# Predictions of a model fitted to DFT (not simulated directly)

Q: What does ML-DFT (r2SCAN) give for Co1 Ga1 Pd1 Ti1 (F-43m)?
A: The predicted bandgap is 0.00 eV.

Q: What does ML-DFT (r2SCAN) give for B2 Pd3 (R-3c)?
A: The predicted bandgap is 0.00 eV.

Q: What does ML-TASK give for Li6BeO4 (P-4m2)?
A: The predicted bandgap is 7.29 eV.

Task: estimate the ML-DFT (r2SCAN) result for La1 Mg1 Ni3 (Imma).
Answer: predicted bandgap 0.00 eV